Output of a DFT surrogate for real and hypothetical materials (not simulated directly).

Calculations on R-3m YOF(0001) on P-4m2 InGaSb2(001) [zincblende (100)] with ML-r²SCAN+rVV10 with HSE06 band edges yield a valence offset (film less substrate) of -3.93 eV. With ML-r²SCAN+rVV10 with HSE06 band edges, we obtain for cubic ZnAl<sub>2</sub>O<sub>4</sub>(100) grown on tetragonal Cu<sub>2</sub>CdGeSe<sub>4</sub>(001) a valence offset (film less substrate) of -3.10 eV. Calculations on a film of Pmn21 Ag3PSe4(010) on Fm-3m K2PtCl6(100) with ML-r²SCAN+rVV10 with HSE06 band edges yield a valence offset (film less substrate) of 1.36 eV. Calculations on I-42d SiO2(101) on P-3m1 CaMg2Sb2(10-11) with ML-r²SCAN+rVV10 with HSE06 band edges yield a valence offset (film less substrate) of -5.11 eV. With ML-r²SCAN+rVV10 with HSE06 band edges, we obtain for rhombohedral Ag<sub>3</sub>AsS<sub>3</sub>(11-20) grown on cubic AgCl(100), coincidence cell 4 a valence offset (film less substrate) of 0.81 eV. Calculations on monoclinic ScTaO<sub>4</sub>(110) grown on cubic Cu<sub>2</sub>O(110) with ML-r²SCAN+rVV10 with HSE06 band edges yield a valence offset (film less substrate) of -3.11 eV. With ML-r²SCAN+rVV10 with HSE06 band edges, we obtain for tetragonal AlInAs<sub>2</sub>(001) [zincblende (100)] grown on rhombohedral LaCuO<sub>2</sub>(11-20) a valence offset (film less substrate) of 1.65 eV. With ML-r²SCAN+rVV10 with HSE06 band edges, we obtain for cubic RbCl(100) grown on trigonal BaZnO<sub>2</sub>(10-10) a valence offset (film less substrate) of -1.82 eV. Calculations on tetragonal HgCdTe<sub>2</sub>(100) [zincblende (110)] grown on rhombohedral Bi<sub>2</sub>Te<sub>2</sub>S(0001) with ML-r²SCAN+rVV10 with HSE06 band edges yield a valence offset (film less substrate) of 0.31 eV. With ML-r²SCAN+rVV10 with HSE06 band edges, we obtain for R-3m Sr3V2O8(01-12) on Fm-3m CaSe(100) a valence offset (film less substrate) of -3.04 eV. Calculations on hexagonal MgTe(11-20) grown on orthorhombic AlGaN<sub>2</sub>(100) [wurtzite (11-20)] with ML-r²SCAN+rVV10 with HSE06 band edges yield a valence offset (film less substrate) of 1.21 eV. Calculations on cubic Ca<sub>3</sub>SnO(110) grown on cubic SrTiO<sub>3</sub>(100) with ML-r²SCAN+rVV10 with HSE06 band edges yield a valence offset (film less substrate) of 3.75 eV. With ML-r²SCAN+rVV10 with HSE06 band edges, we obtain for Pnma Cs2S(001) on P63/mmc WSe2(0001) a valence offset (film less substrate) of 0.65 eV. With ML-r²SCAN+rVV10 with HSE06 band edges, we obtain for P63mc AlN(11-20) on P21/c Sr2B2O5(001) a valence offset (film less substrate) of 1.42 eV. With ML-r²SCAN+rVV10 with HSE06 band edges, we obtain for orthorhombic LaAsTe(101) grown on monoclinic ZrS<sub>3</sub>(001) a valence offset (film less substrate) of 1.64 eV. Calculations on P63mc CdS(10-10) on Pm-3m ScF3(110) with ML-r²SCAN+rVV10 with HSE06 band edges yield a valence offset (film less substrate) of 4.48 eV. With ML-r²SCAN+rVV10 with HSE06 band edges, we obtain for TiO<sub>2</sub>(110) [P4<sub>2</sub>/mnm] grown on tetragonal BaTe<sub>3</sub>(001) a valence offset (film less substrate) of -2.02 eV. With ML-r²SCAN+rVV10 with HSE06 band edges, we obtain for R-3m GaGeTe(0001) on I41/a BaWO4(112) a valence offset (film less substrate) of 3.44 eV. Calculations on Pnma PbCl2(100) on Pnma CaZrO3(001), fit 3 with ML-r²SCAN+rVV10 with HSE06 band edges yield a valence offset (film less substrate) of 0.27 eV. With ML-r²SCAN+rVV10 with HSE06 band edges, we obtain for hexagonal CdS(11-20) grown on trigonal Rb<sub>2</sub>PtC<sub>2</sub>(10-10) a valence offset (film less substrate) of -2.60 eV. Calculations on orthorhombic Na<sub>2</sub>PtO<sub>2</sub>(010) grown on orthorhombic NaMgF<sub>3</sub>(001) with ML-r²SCAN+rVV10 with HSE06 band edges yield a valence offset (film less substrate) of 5.23 eV. Calculations on Fm-3m LiCl(100) on Pnma Tl2BeF4(100) with ML-r²SCAN+rVV10 with HSE06 band edges yield a valence offset (film less substrate) of -0.18 eV. Calculations on cubic ZnS(110) grown on orthorhombic P<sub>2</sub>O<sub>5</sub>(100) with ML-r²SCAN+rVV10 with HSE06 band edges yield a valence offset (film less substrate) of 4.84 eV. With ML-r²SCAN+rVV10 with HSE06 band edges, we obtain for cubic BaZrO<sub>3</sub>(100) grown on orthorhombic CsS(011) a valence offset (film less substrate) of -1.78 eV. With ML-r²SCAN+rVV10 with HSE06 band edges, we obtain for tetragonal Ba<sub>3</sub>In<sub>2</sub>O<sub>6</sub>(001) grown on tetragonal BaTiO<sub>3</sub>(100) a valence offset (film less substrate) of 0.24 eV. Calculations on tetragonal Cu<sub>2</sub>ZnSiTe<sub>4</sub>(001) grown on orthorhombic Ag<sub>2</sub>O<sub>3</sub>(010), coincidence cell 2 with ML-r²SCAN+rVV10 with HSE06 band edges yield a valence offset (film less substrate) of 1.14 eV. Calculations on SiO<sub>2</sub>(101) [P4<sub>1</sub>2<sub>1</sub>2] grown on trigonal Mg<sub>3</sub>Sb<sub>2</sub>(10-11) with ML-r²SCAN+rVV10 with HSE06 band edges yield a valence offset (film less substrate) of -4.82 eV. With ML-r²SCAN+rVV10 with HSE06 band edges, we obtain for cubic Ca<sub>2</sub>Ta<sub>2</sub>O<sub>7</sub>(110) grown on cubic HfO<sub>2</sub>(110) a valence offset (film less substrate) of 0.83 eV. With ML-r²SCAN+rVV10 with HSE06 band edges, we obtain for orthorhombic ZnCl<sub>2</sub>(010) grown on cubic AlP(110) a valence offset (film less substrate) of -2.38 eV. With ML-r²SCAN+rVV10 with HSE06 band edges, we obtain for cubic BP(110) grown on rhombohedral NaScO<sub>2</sub>(10-14) a valence offset (film less substrate) of 1.63 eV. Calculations on Fm-3m SrS(100) on P41212 TeO2(110), fit 2 with ML-r²SCAN+rVV10 with HSE06 band edges yield a valence offset (film less substrate) of 0.96 eV. Calculations on cubic Na<sub>2</sub>Se(111) grown on trigonal HfSe<sub>2</sub>(0001) with ML-r²SCAN+rVV10 with HSE06 band edges yield a valence offset (film less substrate) of 0.37 eV.